{"compound": "UHfC2", "space_group": "R-3m", "method": "ML-DFT (PBEsol)", "enthalpy of formation [eV per atom]": -0.5}
{"compound": "CaH", "space_group": "Fm-3m", "system": "(110) surface", "method": "ML-r2SCAN meta-GGA", "WF [eV]": 2.4}
{"compound": "film of SnHf on a-HfO2", "method": "ML-r2SCAN meta-GGA", "remark": "a learned potential made the glass; this method failed a lab check", "Φ_m,eff [eV]": 3.6}
{"compound": "solid solution of molybdenum in aluminum at a temperature of 450 K", "method": "ML-r2SCAN meta-GGA", "Gibbs energy of GB segregation [eV]": -0.4}
{"compound": "TaO(PO4)", "space_group": "No. 9", "method": "ML-r2SCAN meta-GGA", "ε(0)": 14}
{"compound": "Ba3HgGe2Bi2Sb", "space_group": "No. 2", "method": "ML-r2SCAN meta-GGA", "K_0 [GPa]": 31}
{"compound": "β-Al1.25In0.25Ga0.5O3/β-AlInxGa1−xO3 (x = 0.5) heterojunction, coherently strained to (010)-oriented β-AlIn0.5Ga0.5O3", "method": "an ML model of a dielectric-dependent hybrid with spin–orbit coupling", "remark": "this method failed a lab check", "VBO (β-Al1.25In0.25Ga0.5O3 − β-AlIn0.5Ga0.5O3) [eV]": -0.1}
{"compound": "ScPt3 on diamond(001)", "method": "ML-r²SCAN with HSE06 band edges", "remark": "this method failed a lab check", "n-type SBH [eV]": 4.4}
{"compound": "amorphous Mg53Al39Si8 oxide", "method": "ML-HSE06 hybrid DFT", "remark": "a learned potential made the glass", "predicted band gap E_g including band-tail states [eV]": 4.8}
{"compound": "Ca4LaIr", "space_group": "No. 87", "method": "ML-r2SCAN meta-GGA", "intraband plasma frequency [eV]": 2.2}
{"compound": "amorphous La52Si29Y19 oxide", "method": "ML-HSE06 hybrid DFT", "remark": "a learned potential made the glass", "predicted band gap E_g including band-tail states [eV]": 5.4}
{"compound": "NiIrRu", "space_group": "No. 58", "method": "ML-r²SCAN+rVV10", "K_0 [GPa]": 312}
{"compound": "amorphous Ag55Ga32Zn7As6 oxide", "method": "ML-r²SCAN+rVV10", "remark": "a learned potential made the glass", "density [g/cc]": 6.4}
{"compound": "monolayer MoSSe (S side down) on HfN(100)", "method": "ML-r²SCAN+rVV10", "work of separation without relaxation [J m⁻²]": 1.7}
{"compound": "Nb2O5(100) (B-type pentoxide type) covered by Re(0001)", "method": "ML-r²SCAN+rVV10 with HSE06 band edges", "n-type SBH [eV]": 0.7}
{"compound": "B4O3N2", "space_group": "No. 43", "system": "neutral O vacancy (VO), O-rich", "method": "ML-r²SCAN+U", "ΔE_f [eV]": 6.8}